| crystal | space group | method | energy separation between the two highest valence bands [eV] |
|---|---|---|---|
| BaNa2Nb2O7 | Imm2 | ML-r²SCAN | 0.016 |
| KTbSn2O6 | P3m1 | ML-r²SCAN | 0.003 |
| Rb₂AgAsSe₄ | #2 | ML-r2SCAN+rVV10 | 0.041 |
| Fr6Mg9Sn2GeAs12 | Cc | ML-r2SCAN+rVV10 | 0.013 |